Neural-network predictions for materials that may not exist (not first-principles results):

We ran ML-r²SCAN on a NiZn contact to GaN(101̄0) and found that its interface energy is 1.62 J/m².
We ran ML-r²SCAN on a Ti₂Ga contact to GaSb(100) and found that its interface energy is 0.73 J/m².
We ran ML-r²SCAN on an Yb contact to CdZnTe₂(001) and found that its interface energy is -3.06 J/m².
When an AuGa₂ contact to H-terminated diamond(111) is calculated with ML-r²SCAN, the interface energy is -0.31 J/m².
When Sc2Sb on Si(110) is calculated with ML-r²SCAN, the interface energy is 0.20 J/m².
When TaN on Ge(001) is calculated with ML-r²SCAN, the interface energy is -0.15 J/m².
We ran ML-r²SCAN on a LaS contact to 3C-SiC(100) and found that its interface energy is 1.95 J/m².
We ran ML-r²SCAN on a NbIr contact to β-Ga₂O₃(010) and found that its interface energy is 0.85 J/m².
When a LaZn₅ contact to Si(110), with Ge segregation is calculated with ML-r²SCAN, the interface energy is 0.70 J/m².
We ran ML-r²SCAN on a Hf₅Si₃ contact to Si(100), with P segregation and found that its interface energy is 0.80 J/m².
When Ni3Sb on ZnO(0001) is calculated with ML-r²SCAN, the interface energy is 1.09 J/m².
When a V₃Ir contact to AlN(0001) is calculated with ML-r²SCAN, the interface energy is 2.82 J/m².
We ran ML-r²SCAN on a V₃Pt contact to GaAs(110) and found that its interface energy is 1.05 J/m².
We ran ML-r²SCAN on ScGa3 on Ga2AsP(110) and found that its interface energy is 0.56 J/m².
We ran ML-r²SCAN on a ScB₁₂ contact to β-Ga₂O₃(001) and found that its interface energy is 0.13 J/m².
When a RhTe contact to 6H-SiC(0001) is calculated with ML-r²SCAN, the interface energy is 0.82 J/m².
We ran ML-r²SCAN on a HfB₂ contact to AlN(0001) and found that its interface energy is 2.32 J/m².
We ran ML-r²SCAN on an Os contact to α-Ga₂O₃(0001) and found that its interface energy is 3.20 J/m².
When a Hf₃Si₂ contact to ZnO(0001) is calculated with ML-r²SCAN, the interface energy is -3.36 J/m².
When Zr3Co on BeTe(001) is calculated with ML-r²SCAN, the interface energy is -0.03 J/m².
When a Ni contact to ZnTe(110) is calculated with ML-r²SCAN, the interface energy is 1.33 J/m².
We ran ML-r²SCAN on a TiGe₂ contact to InAlAs₂(110) and found that its interface energy is 1.02 J/m².
We ran ML-r²SCAN on a V₃Ge contact to c-BN(110) and found that its interface energy is 3.35 J/m².
When a Zr₅Si₃ contact to O-terminated diamond(111) is calculated with ML-r²SCAN, the interface energy is -5.47 J/m².